compound	symmetry	functional	bulk modulus −V(∂P/∂V) [GPa]
CoNiPd4Si3	Amm2	ML-DFT (r2SCAN)	189
Mg8MnCrPt4	P21/m	ML-DFT (r2SCAN)	86
Ca3Ag2Ge2P4	P-3m1	ML-r2SCAN+rVV10	51
BiMn2O6	P-31m	ML-DFT (r2SCAN)	172
ZnGe(SeO4)2	I-4m2	ML-r2SCAN+U	93
La3Ga3Ge	Imm2	ML-DFT (r2SCAN)	62
Ga2Rh3Sn2	R3m	ML-DFT (r2SCAN)	150
Si3Mo2Pt9C4	Pm	ML-DFT (r2SCAN)	234
La2Ni2Zn3Pt	Cm	ML-DFT (r2SCAN)	85
Ba2Ni5	C2/m	ML-DFT (r2SCAN)	54
BaZr(PO4)2	P-3	ML-DFT (r2SCAN)	33
Y4CoAg	F-43m	ML-DFT (r2SCAN)	57
Y8Ta2ZnAsS4	P2/m	ML-DFT (r2SCAN)	86
NbAuTe5	Pnma	ML-r2SCAN+rVV10	28
LaPd2Co2C	C2/m	ML-DFT (r2SCAN)	142
FeCu2B	Pnma	ML-DFT (r2SCAN)	181
N3CaMg4	P4/mmm	ML-DFT (r2SCAN)	92
NiCoSe4	P2/m	ML-r2SCAN+rVV10	53
C9Zn4	I4/m	ML-DFT (r2SCAN)	120
RhSn2Bi	R3m	ML-r2SCAN+rVV10	64
DyMoPbSeO6	P212121	ML-r2SCAN+U	61
Ba2GdZrS4O	I4/mmm	ML-DFT (r2SCAN)	69
Ni2CdZn	P4/mmm	ML-DFT (r2SCAN)	144
Ca3Fe	Pmmm	ML-DFT (r2SCAN)	22